Estimates from a network trained on simulations for possibly hypothetical materials

When an O monovacancy in Ag1 As2 O8 Ta1 (P3̄m1) is calculated with ML-DD-RSH-CAM (remark: further charges may be stable), the (+/0) charge transition level above the VBM is 2.69 eV.
We ran ML-r2SCAN on the Bi5 Pt1 Sr8(1 0 2) surface (I4̄) and found that its adsorption energy E_ads of O at the r2SCAN level is -1.04 eV.